# Estimates from a network trained on simulations for materials that may not exist

[ML-r2SCAN] KNa(NO3)2 in No. 1: predicted least direct gap = 3.76 eV
[ML-r2SCAN] BaCa2BN3 in No. 2: predicted least direct gap = 1.61 eV
[ML-r2SCAN] Hg2Sb2S7 in No. 227: predicted least direct gap = 0.43 eV
[ML-HSE06] Ba10O(PO4)6 in P-6: predicted least direct gap = 4.34 eV
[ML-r2SCAN] scandium dihydrogen phosphate in No. 161: predicted least direct gap = 6.10 eV
[ML-HSE06] Rb2HgOs3O12 in No. 5: predicted least direct gap = 1.61 eV
[ML-HSE06] Tl2CdTe4 in I-4: predicted least direct gap = 0.81 eV
[ML-HSE06+D3] AgBTe2 in No. 122: predicted least direct gap = 1.96 eV